Estimated by a model fitted to DFT

According to estimated r2SCAN+rVV10, SrNbO3(100) on top of Cu3NbSe4(110) (remark: this method failed a lab check: work of separation) has a work of separation of 1.2 J/m².